Compound  Functional  Remark  Threshold voltage shift [V]
amorphous SiO2/HfO2 with an oxide layer of 75% Yb and 25% Mo  ML-r²SCAN  a learned potential made the glass; this method failed a lab check; the HfO2 is largely crystalline  -0.145